Surrogate-model predictions

monoclinic hafnium oxide, Y-on-Hf substitution adjacent to a Na-on-Hf substitution | estimated HSE (remark: shallow levels aren't counted) | ε(−1/0) − Ev: 0.89 eV
bixbyite indium oxide in Ia-3, cubic, Ni-on-In substitution adjacent to a C-on-In substitution | estimated HSE (remark: shallow levels aren't counted) | ε(+1/+2) − Ev: 0.72 eV
4H-silicon carbide in P6_3mc, hexagonal, interstitial O adjacent to a Cl-on-Si substitution | ML-estimated HSE (remark: shallow levels aren't counted) | ε(−2/−1) − Ev: 3.12 eV
hafnon (hafnium silicate), interstitial Na adjacent to a Si antisite on the Hf site | ML-predicted HSE (remark: shallow levels aren't counted) | ε(−2/−1) − Ev: 6.81 eV